Estimated by a model fitted to DFT

formula  functional  remark  work of separation [J/m²]
hexagonal Y5Ge3 (0001)/antifluorite Na2Te (111) stack  estimated r²SCAN+rVV10  this method failed a lab check: work of separation  0.97
NiAs-type RhTe (10-10)/tetragonal LaCuOSe (102) stack  estimated r²SCAN+rVV10  this method failed a lab check: work of separation  0.52
cubic CsCl (110)/tetragonal InGaP2 (100) [zincblende (110)] stack  estimated r²SCAN+rVV10  -  0.42
tetragonal Ni2B (110)/monoclinic Nb6C5 (110) stack  estimated r²SCAN+rVV10  -  4.13
D0a Cu3Al (001)/orthorhombic LaRh (010) stack  estimated r²SCAN+rVV10  -  2.39
trigonal Ti2O (01-11)/MgCu2-type YPt2 (110) stack  estimated r²SCAN+rVV10  -  3.22
Fd-3m HfMo2(111) on C2/m CuNbO3(110)  estimated r²SCAN+rVV10  this method failed a lab check: work of separation  3.13
cubic TaC (100)/chalcopyrite-type CuPN2 (101) stack  estimated r²SCAN+rVV10  this method failed a lab check: work of separation  2.18